Formula	Functional	Remark	Threshold-voltage change (ΔVTH) [V]
amorphous SiO2/HfO2 with a mixed-oxide dipole layer (50% Nb, 50% P)	ML-r²SCAN	a learned potential made the glass; this method failed a lab check; the HfO2 is largely crystalline	-0.383
amorphous SiO2/HfO2 with a mixed-oxide dipole layer (75% Mo, 25% Po)	ML-r²SCAN	a learned potential made the glass; this method failed a lab check; the HfO2 is largely crystalline	-0.629